A fitted model's guesses

At the ML-HSE06 level, a Te self-interstitial (Te_i) in CdMgTe2 in Cm, No. 8 (remark: further charges may be stable) shows a (0/1+) charge transition level above the VBM of 0.40 eV. According to ML-DD-RSH-CAM, P vacancy in MgSnSbP in I212121 (remark: further charges may be stable) has a (0/1+) charge transition level above the VBM of 0.45 eV. At the ML-HSE06 level, a S substitutional on N (S_N) in ScGa7N8 in Cm, No. 8 (remark: further charges may be stable) shows a (0/1+) charge transition level above the VBM of 3.34 eV. According to ML-r²SCAN with HSE06 band edges, Ba on K's site in Ba2LaK5S6 in C2/m (remark: further charges may be stable) has a (0/1+) charge transition level above the VBM of 3.31 eV. At the ML-DD-RSH-CAM level, an interstitial H atom (H_i) in In3GaO6 in R-3, No. 148 (remark: further charges may be stable) shows a (0/1+) charge transition level above the VBM of 4.09 eV. At the ML-DD-RSH-CAM level, a Sr substitutional on Ag (Sr_Ag) in AgCuZnSiTe4 in I-4, No. 82 (remark: further charges may be stable) shows a (0/1+) charge transition level above the VBM of 1.11 eV. At the ML-DD-RSH-CAM level, a Rb self-interstitial (Rb_i) in RbHoS2 in R-3m, No. 166 (remark: further charges may be stable; 4f levels left out) shows a (0/1+) charge transition level above the VBM of 3.95 eV. According to ML-HSE06, a Bi self-interstitial (Bi_i) in Bi5CuS8 in C2, No. 5 (remark: further charges may be stable) has a (0/1+) charge transition level above the VBM of 1.01 eV.